These calculated values have been blurred a little, so none is exact.

Within the approximate r2SCAN+rVV10 with HSE06 band edges approximation, the hole barrier from the bottom layer into the top layer for hafnium nitride iodide/tin monosulfide bilayer (remark: this method failed a lab check: barrier for holes) takes the value about 0.5 eV.
This section concerns a nearest-neighbor C_O–Mg_Hf pair in baddeleyite-type HfO₂ (remark: the host may rearrange around C_O–Mg_Hf(+4); C_O–Mg_Hf(+4) may not be converged), whose metastable (+4/+3) transition level above the valence band in approximate HSE06 hybrid DFT is about 3.1 eV.
As for B for Si in plane 2 (site 1, with 1 Ge and 3 Si as neighbours) at a contact of amorphous Ti0.50(Si,Ge)0.50 on Si0.5Ge0.5, sample 13, the electron barrier height shift with approximate r2SCAN (VASP, unrelaxed, k points: 4) comes out at 0.34 eV.
For reference, the approximate HSE06 hybrid DFT binding energy Eb for neutral defects (energy cost of separating the pair) for a nearest-neighbor Hf_Al–Li_Al pair in wurtzite AlN is 4.66 eV.
For a R3̄m Sr₃P₂O₈(0001)/C2/c Y₂MoO₆(110) junction, the approximate r2SCAN+rVV10 with HSE06 band edges hole barrier from the film into the substrate is about -1.02 eV.
We report the approximate r2SCAN meta-GGA lowest obtained energy ΔE_min at 4.52 Å defect spacing and charge +1, measured from the closest-pair configuration for a nearest-neighbor B_Si–Se_Si pair in Si-I as about 0.23 eV.
Approximate r2SCAN meta-GGA vacancy formation energy (Evf) for Ge migration by the vacancy mechanism in Al (Fm-3m, fcc, on Al's site, paired with a vacancy of Al): about 0.55 eV.
The short answer is that the approximate HSE06 hybrid DFT binding energy Eb for neutral defects (energy cost of separating the pair) for Cl on S's site next to a vacancy of S in zinc-blende ZnS (F-43m) (remark: the host may rearrange around Cl_S–v_S(0)) is 1.30 eV.
The approximate HSE06 hybrid DFT data give the metastable (0/-1) acceptor level above the valence band for a nearest-neighbor Mg_Si–v_N pair in β-Si₃N₄ as 0.75 eV.
For a crystalline niobium carbide electrode on amorphous zirconia, with 4.5 interfacial O atoms per nm² (remark: a learned potential made the glass), approximate r2SCAN meta-GGA gives the work of separation with slabs frozen at the interface geometry as 3.47 J/m^2.
Checked the approximate HSE06 hybrid DFT hole barrier from Ge into Si for the Ge/Si(001) interface and got about 0.93 eV.
If you need the vacancy formation energy (Evf) for migration of the Sn_W–v_W pair in bcc W, approximate r2SCAN meta-GGA gives 3.55 eV.
System: P4/nmm LaCuOS(001) on P-43m Cu3VSe4(100); functional: approximate r2SCAN+rVV10 with HSE06 band edges; hole barrier from the film into the substrate: 0.19 eV.
